# Machine-learning estimates for possibly hypothetical materials (not simulated directly)

Fe15 Ga1 Ir16 (Immm) was studied in ML-r2SCAN meta-GGA, where its formation energy per atom equals -0.15 eV atom⁻¹.
Within ML-r2SCAN meta-GGA, ScPt2Al (Pnma) is found to have a formation energy per atom of -1.21 eV atom⁻¹.